ML-r²SCAN gives vanadium cobalt boride (VCo4B2) [Cmmm, no. 65] a resistivity scaling figure of merit ρλ for the best axis of 8.0 ×10⁻¹⁶ Ω m².
ML-DD-r2SCANH with spin-orbit coupling gives Cs2MnSc(CN)6 [Fm-3m, no. 225] a bandgap difference (lowest direct − fundamental, DD-r2SCANH) of 0.229 eV.
ML-r2SCAN+rVV10 predicts that MoSi2(101) covered by Pt3Sn(111) (remark: this method failed a lab check) has a Young contact angle θ_Y of 7 deg.
ML-r²SCAN predicts that the Ti-Nb-Sn compound Ti3Nb3Sn2 [Pmm2, no. 25] has an estimated E_g^SOC of 0.00 eV.
ML-r²SCAN predicts that the Au-Ag-Sn compound Au2AgSn [Fm-3m, no. 225] has a cohesive energy per atom of 3.24 eV per atom.
ML-r²SCAN predicts that strontium iron silicide (SrFe3Si) [Fmm2, no. 42] has an imaginary part of the interband dielectric function at 1.5 eV of 23.3.
ML-r2SCAN+rVV10 with HSE06 band edges gives P-4m2 AlGaAs2(100) [zincblende (110)] on Fd-3m C(100), fit 4 a CBO (AlGaAs2 − C) of -3.38 eV.
ML-r2SCAN+U predicts that NiSiO4 [P-1, no. 2] has a μ_0M of 0.002 T.
ML-r2SCAN with HSE06's shift predicts that non-crystalline Y0.54Al0.46O1.5 (remark: a learned potential made the glass; this method failed a lab check) has a refractive index n at λ = 633 nm of 1.854.
ML-r²SCAN predicts that CaRu6Ga6 [Immm] has an elastic modulus c33 of 273 GPa.
ML-r²SCAN predicts that the Mo-Cu compound Mo7Cu3 [P63mc, no. 186] has an imaginary part of the interband dielectric function at 2 eV of 33.6.
ML-r²SCAN gives the La-Pt-Zn-Ga compound La2Pt3Zn4Ga [P-4m2, no. 115] a total DOS at the Fermi energy of 0.514 per eV per atom.